Rough figures, taken from calculations and perturbed at random

Hf0.5Zr0.5O2 in hafnia's polar orthorhombic form, with Hf and Zr in alternate (001) planes, vacant O site beside an O vacancy by approximate HSE06 → ε(+1/0) above the valence band maximum 3.6 eV
c-Si, S on the Si sublattice and one Te atom in place of a host Si atom on neighbouring sites by approximate HSE06 → +2/+1 level relative to the VBM 0.51 eV
2H-MoS2 (P63/mmc), F on S's site next to N on S's site by approximate HSE06 → 0/-1 thermodynamic level (from VBM) 1.39 eV
wurtzite AlN, Sc_Al-N_i complex by approximate HSE06 → transition level above valence band (+2/+1) 0.57 eV
wurtzite ZnO (P63mc), Ag on the Zn site paired with a vacancy on the Zn site by approximate HSE06 → thermodynamic charge transition level (-1/-2) from the valence band 0.86 eV
zinc-blende GaSb (F-43m), Ga on the Sb site by approximate HSE06 (remark: Ga_Sb(0) may not be converged; Ga_Sb(-1) may not be converged) → transition level for 0/-1 relative to the VBM 0.14 eV
HfSiO4 (I41/amd), nearest-neighbour configuration of a single H interstitial and substitutional N on the O site by approximate HSE06 → +2/0 ionization level above the VBM 1.16 eV
orthorhombic Si2N2O, vacancy on the Si site by approximate HSE06 (remark: the host may rearrange around v_Si(-2); v_Si(-3) may not be converged; v_Si can rearrange into a lower defect) → thermodynamic charge transition level (-2/-3) from the valence band 3.84 eV
beta-Si3N4, P_Si-P_Si complex by approximate HSE06 (remark: some electrons of P_Si–P_Si(-4) may be the host's own; P_Si–P_Si(-4) may not be converged; P_Si–P_Si(-6) may not be converged; some electrons of P_Si–P_Si(-6) may be the host's own) → ε(-4/-6) referenced to the valence band edge 5.71 eV
cubic BAs (F-43m), interstitial H atom paired with substitutional As on the B site at nearest-neighbour distance by approximate HSE06 → thermodynamic +1/0 level above the valence band 1.5 eV
periclase (MgO), complex of Ga occupying one Mg site and the B-on-Mg substitution at nearest-neighbour separation by approximate HSE06 (remark: B_Mg–Ga_Mg(-2) has rearranged away from the named sites) → transition level for 0/-2 relative to the VBM 5.92 eV
C (Fd-3m), complex of a germanium atom occupying a carbon site and an O_C substitution by approximate HSE06 → transition level for +2/+1 relative to the VBM 0.29 eV
monoclinic Ga2O3, complex of a F atom occupying an O site and Fe replacing a Ga atom by approximate HSE06 → transition level above valence band (+1/0) 2.93 eV
bixbyite Y2O3, complex of N at an O site and a H_i interstitial by approximate HSE06 → ε(+4/+3) − E_V 1 eV
germanium, nearest-neighbor pair of a H_i interstitial and a vacant Ge site by approximate HSE06 → -2/-3 charge-state transition energy above the VBM 0.72 eV
SiGe, ordered as zinc blende (the real alloy is random), first-neighbour pair formed by one H atom in an interstitial position and the Si vacancy by approximate HSE06 → transition level above valence band (0/-1) 0.72 eV
α-Al2O3, complex of Y substituting for Al and Zn replacing an Al atom by approximate HSE06 → transition level above valence band (0/-1) 1.32 eV
polar orthorhombic HfO2, La_Hf-N_O complex by approximate HSE06 → +1/0 charge-state transition energy above the VBM 1.64 eV
4H-SiC, C monovacancy directly beside one Si atom in place of a host C atom by approximate HSE06 (remark: Si_C–v_C can rearrange into a lower defect) → thermodynamic charge transition level (+2/+1) from the valence band 0.76 eV
monoclinic ZrO2, Ga-on-Zr substitution next to Ca occupying one Zr site by approximate HSE06 (remark: the host may rearrange around Ca_Zr–Ga_Zr(0); the host may rearrange around Ca_Zr–Ga_Zr(-1)) → transition level above valence band (0/-1) 1.25 eV
cubic BN, 1NN complex of a single Si atom replacing B with a single Si atom replacing B by approximate HSE06 → transition level above valence band (+1/0) 4.64 eV
bixbyite In2O3, single Ga atom replacing In in the first coordination shell of substitutional Zn on the In site by approximate HSE06 (remark: the host may rearrange around Ga_In–Zn_In(+1)) → position of the +1/0 level above the VBM 0.48 eV
bulk 2H-WSe2, Mo_W-N_Se complex by approximate HSE06 → transition level above valence band (0/-1) 0.28 eV
rhombohedral LaAlO3, Mg on Al's site next to a vacancy of O by approximate HSE06 → ε(0/-1) − E_V 3.94 eV
tetragonal SrTiO3, Fe on Ti's site next to a vacancy of O by approximate HSE06 (remark: sensitive to the host's soft mode; the perfect host can distort, which the reference lacks) → position of the +2/+1 level above the VBM 1.87 eV
A-La2O3, Hf on the La site next to a Si atom occupying a La site by approximate HSE06 (remark: the host may rearrange around Hf_La–Si_La(0)) → E(+2/0) − E_VBM 4.82 eV
wurtzite GaN, first-neighbour pair formed by a single N vacancy and the C-on-Ga substitution by approximate HSE06 (remark: C_Ga–v_N can rearrange into a lower defect) → +2/+1 level, VBM-referenced 2.7 eV
α-quartz SiO2, C atom occupying an O site next to a vacant O site by approximate HSE06 (remark: C_O–v_O(+2) has rearranged away from the named sites; the host may rearrange around C_O–v_O(+2); a lower state of C_O–v_O(+2) may be missing; C_O–v_O(+2) may not be converged; C_O–v_O(+1) has rearranged away from the named sites) → ε(+2/+1) − E_V 0.8 eV
ZB GaAs, substitutional As on the Ga sublattice next to Ga in place of one As atom by approximate HSE06 → E(+1/0) − E_VBM -0.57 eV
cubic Sc2O3, Zr on the Sc site by approximate HSE06 → transition level above valence band (+1/-1) 5.07 eV